# A fitted model's guesses for known or invented materials (not calculations)

K₄BeH₁₀CN₄ in Pna2₁ by ML-r2SCAN+rVV10 -> effective mass of holes 7 mₑ
CsCr₈Te₁₀ in P-3 by ML-DFT-r2SCAN -> bulk elastic modulus 39 GPa
interface between gold(001) and N-ended molybdenum mononitride (11−20) by ML-r2SCAN+rVV10 (remark: this method failed a lab check) -> work of separation W_sep 1.0 J/m^2
PbTi3O7 in P21/m, Sc on Ti's site, in the growth that favours it most by ML-r2SCAN with HSE06 band edges (remark: further charges may be stable) -> defect formation energy at mid-gap 0.2 eV